# Predictions of a model fitted to DFT for possibly hypothetical materials (not first-principles results)

- ordered SrTa0.875Nb0.125ZnN3 (space group C2): ML-r2SCAN formation energy -1.03 eV atom⁻¹
- melt-quenched amorphous In–Se–S (17 at.% In, 51 at.% Se and 32 at.% S): ML-r2SCAN+rVV10 (remark: a learned potential made the glass) mass density 4.15 g/cm^3
- RaScF5 (space group Cmcm): ML-r2SCAN ε∞ (r2SCAN) 2.51
- O6RhY3 (space group R-3), temperature: 300: ML-r2SCAN direction-averaged phonon thermal conductivity of the isotopically pure crystal at 300 K from the Boltzmann transport equation with r2SCAN 12.3 W/mK
- cubic Nb3Pt (110)/cubic Sc4C3 (110) Schottky contact: ML-r2SCAN+rVV10 with HSE06 band edges (remark: this method failed a lab check) n-type Schottky barrier 0.60 eV
- film of hexagonal CuS (0001) on tetragonal FePd (001), lattice match 2: ML-r2SCAN+rVV10 (remark: this method failed a lab check) work of separation (WoS) 3.28 J m⁻²
- ZrIr2 on c-BN(110): ML-r2SCAN with HSE06 band edges (remark: this method failed a lab check) n-type Schottky barrier 2.91 eV
- Ag (001) coating on NiSi (210): ML-r2SCAN+rVV10 (remark: this method failed a lab check) interfacial cleavage energy 2.24 J m⁻²
- junction between Al0.1875Ga0.8125As and In0.625Ga0.375P, (110) orientation, at the in-plane lattice constant of In0.125Al0.875Sb: ML-HSE06 + spin-orbit coupling (remark: this method failed a lab check) conduction band step from Al0.1875Ga0.8125As to In0.625Ga0.375P 0.15 eV
- BaPd2Zn2 (space group I4/mmm): ML-r2SCAN formation energy -0.54 eV atom⁻¹
- Ti3Rh gate on amorphous SiO2: ML-r2SCAN (remark: a learned potential made the glass) work of separation W_sep without relaxation 2.93 J m⁻²
- ordered AgGaTe0.5S1.5 (space group C2), v_S: ML-HSE06 (remark: further charges may be stable) (0/−) CTL above the VBM 1.56 eV
- GdHf6AlN10 (space group R-3m), neutral N vacancy, N-rich: ML-r2SCAN formation enthalpy 2.86 eV
- (110)-oriented FePt4 surface (space group I4/m): ML-r2SCAN γ_surf 2.10 J m⁻²
- Ga2MgNiPd2Ti2 (space group R-3): ML-r2SCAN predicted VBM–CBM gap 0.00 eV
- (120)-oriented Ag2La6Pd surface (space group Amm2): ML-r2SCAN γ_surf 0.82 J m⁻²